The ML-estimated volume per atom of SrTa₁₃ is of order 19.75 Å³ per atom.
The ML-estimated static dielectric constant of Cs2V2As2O11 is of order 6.2.